Gd<sub>7</sub>Nb<sub>3</sub>O<sub>18</sub> (C2/m, #12), Vac<sub>Gd</sub>, at the chemical potential limit most favorable to the defect | ML-r2SCAN with HSE06 band edges (remark: further charges may be stable) | formation energy with the Fermi level at midgap 2.31 eV